Within ML-HSE, an antimony antisite on the calcium site (Sb_Ca) in CaNaSb in P4/nmm (remark: further charges may be stable) is found to have a (0/1+) defect level above the top of the valence band of 0.79 eV.
Al(001)/SrVO₃(110) was studied in ML-r²SCAN+rVV10 (remark: this method failed a lab check), where its interfacial work of separation equals 1.41 J/m^2.
Within ML-RPBE, the (101̄4) surface plane of ZrHfC₂ in R3̄m is found to have a RPBE adsorption energy of C of 2.25 eV.
Within ML-r²SCAN, the (01-1) surface of FrReO4 in P-1 is found to have a surface energy σ of 0.11 J/m^2.
The (100) surface plane of TlOH in Pbcm was studied in ML-r²SCAN, where its VBM depth below vacuum equals 4.98 eV.
Within ML-r²SCAN+U, TiIn₂F₈ in C2/m is found to have a low-frequency dielectric constant of 15.3.
Within ML-r²SCAN, the (112̄3) surface plane of RuRe₃ScHo in P6₃mc is found to have a surface energy σ of 2.60 J/m^2.
Within ML-r²SCAN, Sn₃As₈Pb₈O₃₁ in P1 is found to have an incompressibility of 43.4 GPa.
Within ML-r²SCAN, the (120) surface plane of ScTlRb₂F₆ in Pna2₁ (from the bulk band edges) is found to have a VBM depth below vacuum of 6.31 eV.
Within ML-r²SCAN+U and HSE06, NbSnAgO₄ in P1̄ is found to have a low-frequency dielectric constant of 29.8.
Within ML-r²SCAN, Sn₃GaRb₂CsP₃O₁₅ in R3m is found to have a clamped-ion dielectric permittivity ε(∞) of 3.25.
Within ML-r²SCAN, Hg₅Ca₃Sr₃Sb₆P₂ in Cm is found to have an elastic shear modulus of 21.5 GPa.
Within ML-HSE, Sn₃Si₄O₁₄ in P1̄ is found to have an estimated bandgap energy of 4.58 eV.
Within ML-r²SCAN+rVV10, melt-quenched amorphous Ta₀.₆₉Hf₀.₃₁O₂.₃₄₅ (remark: a learned potential made the glass) is found to have a modulus of elasticity of 105 GPa.
Within ML-r²SCAN, Th3SnC in Cmcm is found to have a ρ(300 K) of 64 μΩ·cm.
Within ML-r²SCAN+rVV10, RbF(100) [Fm3̄m] grown on Ba₂Nb₅O₉(001) [P4/mmm] (remark: this method failed a lab check) is found to have an interfacial work of separation of 1.37 J/m^2.